Values estimated by a neural network for real and hypothetical materials (not calculations):

[ML-r2SCAN+U] Gd5Co2O12 [R-3]: volume = 12.7 Å³ per atom
[ML-r2SCAN] Mn₃B₄ [I4/mmm]: cohesive energy = 5.30 eV/atom
[ML-r2SCAN+U] CaCoTa₄O₁₂ [C2/c]: elastic constant (C11) = 270 GPa
[ML-HSE06 + spin-orbit coupling] junction between In₀.₂₅Ga₀.₇₅As₀.₆₈₇₅Sb₀.₃₁₂₅ and In₀.₅Al₀.₅As₀.₅₆₂₅P₀.₄₃₇₅, (110) orientation, at the in-plane lattice constant of InP: predicted second layer's gap = 1.63 eV
[ML-r2SCAN] Mo₄Te₃ [P2₁/m]: predicted band gap with spin-orbit coupling = 0.00 eV
[ML-r2SCAN] NaMgInTeO5 [P21]: distance to the next valence band = 0.067 eV
[ML-r2SCAN] BeB₂O₄ [P2₁/c]: mean longitudinal polar phonon = 127.0 meV
[ML-r2SCAN] HfZrMoSe [P-6m2]: states at Fermi level with spin-orbit coupling = 0.441 per eV per atom
[ML-DD-r2SCANH] K₃NdCl₆ [R3] (remark: 4f levels left out): excess of the least direct gap over the band gap by DD-r2SCANH = 0.023 eV
[ML-r2SCAN] Hf4SeV3 [P4/mmm]: states at the Fermi level = 0.612 per eV per atom
[ML-r2SCAN] Ta5Zn [P4/mmm]: resistivity times mean free path along best axis = 6.59 ×10⁻¹⁶ Ω m²
[ML-r2SCAN+rVV10] AgZr₃Co₃SnBi₂ [P2]: Young's modulus = 168 GPa
[ML-r2SCAN + spin-orbit coupling] AgAuF₆ [P312]: conduction spin splitting = 23.2 meV
[ML-r2SCAN+rVV10] P42/mnm TaO2(100) on Fm-3m PbSe(100), fit 2: shortest distance across = 2.57 Å
[ML-r2SCAN] Y4CrB12Mo [P-3m1]: elastic constant (C44) = 187.8 GPa
[ML-r2SCAN] RbIO₄ (rubidium periodate) [F-43m]: distance to the next valence band = 0.000 eV
[ML-r2SCAN] Zr₂IrP₈ [P4/mmm]: bulk over shear modulus = 1.98
[ML-r2SCAN] NpIn₃ [Pm-3m]: plasmonic quality −ε1/ε2 at 633 nm = 0.43
[ML-r2SCAN + spin-orbit coupling] InBrF₂ [I4₁/amd]: valence spin splitting coefficient α = 0.0000 eV Å
[ML-r2SCAN+rVV10 with HSE06 band edges] I4/mmm Sr₃Ti₂O₇(001)/I-42d AgGaTe₂(101) interface: conduction offset (film less substrate) = 0.91 eV
[ML-r2SCAN] BaBe₂Ge₂O₇ [Pmn2₁]: mean longitudinal polar phonon = 54.0 meV
[ML-r2SCAN+rVV10] Pb₃O(BO₃)Br [I4/mmm]: distance to the next conduction band = 0.42 eV
[ML-r2SCAN] Hf₃As₄ [Cmcm]: density = 9.8 g/cm³
[ML-r2SCAN+U shifted to the HSE06 gap] Ta₄MoP₄SO₂₄ [P1]: refractive index at long wavelengths = 1.85
[ML-r2SCAN] LuAlZn3Ag3 [Pm-3m]: Young's modulus = 93 GPa
[ML-r2SCAN] K2SiAs2 [Ibam], (130) surface: tensile surface stress averaged over directions = 0.26 N/m
[ML-r2SCAN] Tm₃Mn₅Fe₁₀ [P6/mmm] (remark: 4f moments left out): size of the spin polarisation at Fermi level = 31.9 %
[ML-r2SCAN] Sr₄SnTe₅ [R-3m]: mean longitudinal polar phonon = 14.6 meV
[ML-r2SCAN] BaZnGeO4 [P4122]: strongest infrared line's intensity = 702 km/mol
[ML-r2SCAN] YIrTiO₆ [C2]: electron density of states mass = 10.0 m_e
[ML-r2SCAN+rVV10] Fm-3m Pt(100) on top of Fd-3m PrPt₂(100): shortest distance across = 2.69 Å
[ML-r2SCAN] Rh4Pt [I4/m]: unscreened plasma energy of free electrons = 8.44 eV